None of the values below was calculated or measured; each is a machine-learned estimate of what the named method would yield. Some random noise has been added.

Estimated separation energy per unit area (after relaxation, impurity kept on the side that minimizes the energy) for an interface holding a sheet density of 8.5e14 Cr atoms per cm² between Ru(0001) and BaO-ended cubic perovskite-type BaZrO3(001) (remark: this method failed a lab check: a work of adhesion's change between two substrates) (estimated r2SCAN+rVV10): 1.7 J/m².
At the estimated r2SCAN+rVV10 level, the work of separation (relaxed, with the impurity staying on whichever surface gives the lower energy) for Ni(111) in contact with rutile-type RuO2(110) across an interface containing 3.8e14 atoms/cm² of S (remark: this method has passed no lab check, and failed one on pairs that react) is 1.5 J/m².
The value we adopt for the estimated r2SCAN+rVV10 work of separation after relaxation of the Nb(110)/HfO2(101) (tetragonal zirconia structure) stack with a sheet density of 4.5e14 Cl atoms per cm² between the layers (remark: this method failed a lab check: a work of adhesion's change between two substrates) is about 0.5 J/m².
Note on Cr(110)/Zr-ended Zr2SnC(0001) (211 MAX structure) with an amount of H equivalent to 0.19 ML between film and substrate (remark: this method has passed no lab check, and failed one on pairs that react): film-substrate work of separation (including relaxation, with the impurity remaining on the surface where it is more stable) with estimated r2SCAN+rVV10 is 3.94 J/m2.
With the estimated r2SCAN+rVV10 functional, the relaxed adhesion energy (work per area to split the interface, minimized over which surface keeps the impurity) for the Sn(100)/W2C(111) (ζ-Fe2N structure) junction incorporating an amount of F equivalent to 1 ML (remark: this method has passed no lab check, and failed one on pairs that react) works out to about 0.48 J/m2.
The estimated r2SCAN prediction for the work of adhesion (energy per area to part the interface into relaxed surfaces, leaving the impurity where the energy is lower) of Cd(0001) in contact with Al2O3(100) (β-gallia structure) across an interface containing O at a coverage of 0.69 ML (remark: not checked against measurements) is 0.19 J/m².
Note that the estimated r2SCAN work of adhesion (energy per area to part the interface into relaxed surfaces, leaving the impurity where the energy is lower) for a film of In(101) on TiSi-ended Ti5Si3(10-11) (Mn5Si3 structure) with 8.2 atoms/nm² of Mg at the interface (remark: not checked against measurements) is 1.46 J/m2.
Note on an interface holding H at 8.2 atoms per nm² between Nb(110) and ζ-Fe2N-type Mo2C(111) (remark: this method has passed no lab check, and failed one on pairs that react): relaxed adhesion energy (work per area to split the interface, minimized over which surface keeps the impurity) with estimated r2SCAN+rVV10 is 3.2 J/m2.
For the impurity-modified work of separation for the Rh(111)/LaPO4(010) (monazite structure) junction incorporating 1.3e15 atoms/cm² of Mn (remark: not checked against measurements), the estimated r2SCAN value is 0.72 J/m2.
The estimated r2SCAN+rVV10 number for the relaxed adhesion energy (work per area to split the interface, minimized over which surface keeps the impurity) of Ag(001) bonded to Nb2O5(111) (B-type pentoxide structure) with B at 0.92 monolayer coverage in between (remark: this method failed a lab check: a work of adhesion's change between two substrates) is 1.2 J/m2.
Method: estimated r2SCAN; property: impurity-modified work of separation; structure: the Ag(111)-on-ε-TaN-type TaN(10-11) interface carrying H at 0.45 monolayer coverage (remark: not checked against measurements); value: 0.7 J/m².
With exchange and correlation described by estimated r2SCAN, the work of separation after relaxation for the Pb(111)-on-molybdenum disilicide-type MoSi2(001) interface carrying S at a dose of 2.9e14 cm^-2 (remark: not checked against measurements) is about 0.33 J/m².
Applied to the Os(0001)/Ni2Si(210) (Co2Si structure) stack with N impurities at 1.2e15 cm⁻² between the layers (remark: not checked against measurements), estimated r2SCAN gives the relaxed interfacial work of separation as 1.8 J/m².
The work of separation (relaxed, with the impurity staying on whichever surface gives the lower energy) that estimated r2SCAN assigns to the Rh(111)/SiO2(101) (α-cristobalite structure) junction incorporating a sheet density of 3.7e14 F atoms per cm² (remark: not checked against measurements) is 0.3 J/m².
In the estimated r2SCAN description of CoAl(110) deposited over 1/2 ML of B on rutile-type TiO2(101) (remark: not checked against measurements), the interfacial work of separation is 1.7 J/m².
With estimated r2SCAN, the impurity-modified work of separation for the W(110)/β-YF3-type YF3(001) junction incorporating B impurities at 1.0e15 cm⁻² (remark: not checked against measurements) is 0.3 J/m2.
The relaxed film-substrate work of separation that estimated r2SCAN+rVV10 assigns to Pd(001) deposited over Mn at 12.3 atoms per nm² on orthorhombic perovskite-type NaTaO3(120) (remark: this method failed a lab check: a work of adhesion's change between two substrates) is 1.79 J/m².
In the case of the interface between Cd(0001) and Al-ended 211 MAX-type Ti2AlN(0001) containing 7.5 F atoms per square nanometre (remark: not checked against measurements), the relaxed work of separation from estimated r2SCAN is 0.72 J/m².
